ML estimates for materials that may not exist (not first-principles results).

Ni3Ga2Al (space group P-3m1) | ML-r2SCAN | ε2^inter(2 eV) 8
Ca2Pd6InB (space group C2/m) | ML-r2SCAN | ε2^inter(2 eV) 18
Ca4Ni3Ga (space group R-3m) | ML-r2SCAN | ε2^inter(2 eV) 10
BaFe2Zn3 (space group Cmcm) | ML-r2SCAN | ε2^inter(2 eV) 18
CaRh2IrC (space group P4/mmm) | ML-r2SCAN | ε2^inter(2 eV) 26
Ru3Pt (space group P-6m2) | ML-r2SCAN | ε2^inter(2 eV) 47
La4AuAl (space group P4/mmm) | ML-r2SCAN | ε2^inter(2 eV) 22
HfRhGeCu (space group I-4m2) | ML-r2SCAN | ε2^inter(2 eV) 25
Nb5Pd5Rh4 (space group Cmcm) | ML-r2SCAN | ε2^inter(2 eV) 32
TmZr3BeAl3Fe6Ni2 (space group P3m1) | ML-r2SCAN | ε2^inter(2 eV) 22
Mg3Cu2Bi (space group P-3m1) | ML-r2SCAN | ε2^inter(2 eV) 25
YMg2Ag2 (space group I4/mmm) | ML-r2SCAN | ε2^inter(2 eV) 9
LaRu4Li (space group Pmma) | ML-r2SCAN | ε2^inter(2 eV) 28
Ni2Hf2Sb (space group P21/m) | ML-r2SCAN | ε2^inter(2 eV) 18
Sc2Ni9Zn (space group P4/mmm) | ML-r2SCAN | ε2^inter(2 eV) 28
V3Re (space group Fm-3m) | ML-r2SCAN | ε2^inter(2 eV) 30